Estimates, from a fitted model

For each compound: ML-estimated volume per atom [Å³]; ML-estimated thermal conductivity [W/(m K)]
TlAs3F18, 14.67, 1.2
Li2CrF4, 11.12, 2.3
LiFe2S3O11, 11.84, 2.7
RbV2BSbHO9, 13.03, 1.4
NiAg1.94Au0.06, 14.98, 110
Li0.9Rb0.1NbO3, 11.03, 3.3
K4MgBi2, 43.1, 1.0
Dy4BaCoMo10S28, 19.44, 2.2